| formula | functional | remark | valence band lineup (first layer measured from the second layer) [eV] |
|---|---|---|---|
| AlAs1−xSbx (x = 0.375)/AlAs1−xSbx (x = 0.6875) heterojunction (substrate: InP(001)) | ML-HSE06+SOC | this method failed a lab check | -0.3 |
| InxAl1−xN (x = 0.125)/InxAl1−xN (x = 0.375) heterojunction (substrate: AlN(0001)) | ML-HSE06+SOC | this method failed a lab check | -0.6 |
| In0.5625Al0.0625Ga0.375As/GaAs heterojunction (substrate: InP(001)) | ML-HSE06+SOC | this method failed a lab check | -0.2 |
| In0.625Al0.25Ga0.125As/Al0.75Ga0.25As0.0625Sb0.9375 heterojunction (substrate: In0.625Al0.375As(001)) | ML-HSE06+SOC | this method failed a lab check | -0.6 |